Rough figures, taken from calculations and perturbed at random.

We consider the Ge/Si<sub>0.25</sub>Ge<sub>0.75</sub>(001) heterojunction with an interfacial Ge or Si atom replaced by Pb (2D concentration of 1.59×10¹⁴ atoms per cm²) (remark: the alloy is an ordered stand-in), for which the approximate DFT (r2SCAN) dopant energy at the interface relative to that in bulk Si<sub>0.25</sub>Ge<sub>0.75</sub> is about 0.02 eV.
For substitutional Sc on the Ga or In site at the In<sub>0.25</sub>Ga<sub>0.75</sub>N/GaN(0001) heterointerface (2D concentration of 0.95×10¹⁴ atoms per cm²) (remark: a nearly equal site gives another shift), the approximate DFT (r2SCAN) change in band lineup (In<sub>0.25</sub>Ga<sub>0.75</sub>N minus GaN) is 0.02 eV.
Density functional theory with approximate r2SCAN+rVV10 with HSE06 band edges puts the band offset VBM(HfS<sub>3</sub>) − VBM(HfSe<sub>3</sub>) for HfSe<sub>3</sub>/HfS<sub>3</sub> bilayer (remark: this method failed a lab check: barrier for holes) at -0.84 eV.
The φ<sub>Bp</sub> obtained with approximate r2SCAN+rVV10 with HSE06 band edges for orthorhombic perovskite YScO<sub>3</sub>(100) contacted by body-centered cubic Mo(110) (remark: this method failed a lab check: a barrier's change between two metals on one substrate) is 4.7 eV.
For reference, the approximate r2SCAN (VASP, relaxed, k points: 6) bulk-to-site segregation energy for As for Si in plane 5 (site 1, with 4 Si as neighbours) at a contact of amorphous Mo0.33Si0.67 on Si, sample 1 is -0.53 eV.
[approximate DFT (r2SCAN)] The trap level E<sub>t</sub> − E<sub>v</sub> (3+/+) for C on O's site next to Fe on Ga's site in β-Ga2O3 (C2/m) is about 1.50 eV.
For a defect pair of substitutional fluorine on the oxygen site and substitutional sodium on the zinc site in ZnO (remark: a level of Na_Zn may be missing), approximate hybrid DFT (HSE06) gives the binding energy of the complex (neutral defects, energy cost of separating the pair) as 3.6 eV.
If approximate DFT (r2SCAN) is used for vacancy-mediated nitrogen diffusion on the silicon sublattice in Si (neutral charge state, unpaired electrons: 1) (remark: The program warned of excitonic_instability at the lowest form or on the highest hop, so an electronic state may not be the lowest), the resulting energy of the highest-lying transition state in which the impurity atom moves is about 3.5 eV.
Modelling Pb in place of Si at the interface of GaP on Si(001) (1.69×10¹⁴ per cm²) with approximate DFT (r2SCAN), one finds that the change in the band offsets of GaP relative to Si is 0.12 eV.
As for a defect pair of substitutional gallium on the hafnium site and a vacant oxygen site in HfZrO<sub>4</sub> (Pc, no. 7, ordered alloy), the trap level E<sub>t</sub> − E<sub>v</sub> (2+/+) with approximate hybrid DFT (HSE06) comes out at about 0.4 eV.
Based on approximate r2SCAN+rVV10 with HSE06 band edges, the band offset CBM(WSeTe) − CBM(WSi<sub>2</sub>N<sub>4</sub>) for WSeTe/WSi<sub>2</sub>N<sub>4</sub> bilayer is estimated at 0.28 eV.
For the binding energy of the complex (La<sub>Zr</sub> (q = -1) + Va<sub>O</sub> (q = -1) -> (La<sub>Zr</sub>–Va<sub>O</sub>) (q = -2), energy cost of separating the pair) for a defect pair of substitutional lanthanum on the zirconium site and a vacant oxygen site in monoclinic ZrO<sub>2</sub>, the approximate hybrid DFT (HSE06) value is about -0.4 eV.
When a MoSi<sub>2</sub>/diamond(111) Schottky junction (remark: this method failed its lab check) is treated with approximate r2SCAN with HSE06 band edges, the φ<sub>Bn</sub> is about 3.38 eV.
In the approximate hybrid DFT (HSE06) description of a defect pair of substitutional chlorine on the oxygen site and substitutional lanthanum on the aluminum site in alpha-Al<sub>2</sub>O<sub>3</sub> (R-3c, no. 167), the binding energy of the complex (Cl<sub>O</sub> (q = +1) + La<sub>Al</sub> (q = +1) -> (Cl<sub>O</sub>–La<sub>Al</sub>) (q = +2), energy cost of separating the pair) is 0.33 eV.
The predicted band offset VBM(MoO<sub>3</sub>) − VBM(PtS<sub>2</sub>) for PtS<sub>2</sub>/MoO<sub>3</sub> bilayer (remark: unreliable, as it has next to no gap; this method failed a lab check: barrier for holes), using approximate r2SCAN+rVV10 with HSE06 band edges, is -2.8 eV.
The approximate DFT (r2SCAN) result for the upper limit on E<sub>mig</sub> for 3D diffusion of molybdenum diffusing interstitially in WSe<sub>2</sub> (P6<sub>3</sub>/mmc, no. 194, bulk 2H, 2+ charge state, unpaired electrons: 4) (remark: r2SCAN's barrier changed by -0.13 eV from the smaller supercell to the larger, so it may not be converged in the cell's size) is about 2.97 eV.
In the case of an amorphous Ti<sub>0.50</sub>Ge<sub>0.50</sub> contact on Ge (sample 3) with B in place of the Ge atom at site 5 in the film (adjacent to 5 Ti and 3 Ge), the bulk-to-site segregation energy from approximate r2SCAN (VASP, unrelaxed, k points: 2) is 0.1 eV.
Estimated metastable trap depth E<sub>c</sub> − E<sub>t</sub> (+/0) for a defect pair of substitutional aluminum on the tin site and substitutional nitrogen on the oxygen site in rutile SnO<sub>2</sub> (P4<sub>2</sub>/mnm, no. 136) (remark: the host may rearrange around Al_Sn–N_O(0)) (approximate hybrid DFT (HSE06)): 1.19 eV.
